Estimated by a model fitted to DFT

Q: What does surrogate HSE06 hybrid DFT give for V_C-mediated S_C diffusion in 4H-SiC (2- charge state)?
A: The migration barrier is 4.09 eV.

Task: estimate the ML-estimated HSE06 hybrid DFT result for the (Sc_Si + P_Si) complex in quartz (SiO2) (P3221).
Answer: association energy (Fermi level at the conduction band minimum, energy released on pairing) 0.17 eV